At the ML-r2SCAN+rVV10 level, I4/mmm MoSi2(001) on Fm-3m Be2C(111) (remark: this method failed a lab check) shows an ideal work of separation (W_sep) of 1.39 J m⁻².

At the ML-r2SCAN meta-GGA level, LaScMgZn (space group P4mm) shows an enthalpy of formation of -0.19 eV/atom.